# Estimates from a network trained on simulations for known or invented materials

We ran ML-r2SCAN+rVV10 on Cmc21 Gd3GaO6(110) on P-3m1 SrZn2P2(0001) (remark: this method failed a lab check) and found that its work of separation is 1.0 J/m².
We ran ML-r2SCAN+rVV10 on tetragonal CsAgO(100) on a tetragonal YPO4(100) substrate (remark: this method failed a lab check) and found that its work of separation is 0.7 J/m².
We ran ML-r2SCAN+rVV10 on orthorhombic Ca2Ge(011) on an orthorhombic Sr2Ta2O7(010) substrate (remark: this method failed a lab check) and found that its work of separation is 1.2 J/m².
We ran ML-r2SCAN+rVV10 on hexagonal Ru(0001) on an orthorhombic Pd3B(001) substrate (remark: this method failed a lab check) and found that its work of separation is 4.1 J/m².